Machine-learning estimates, not calculations

Compound & Case & Functional & Pairing energy (isolated defects minus complex) for p-type limit, E$_F$ = E$_v$ [eV] \\
\hline
AlN & Sc-for-Al substitution complexed with a Be interstitial defect & surrogate HSE06 & 0.36 \\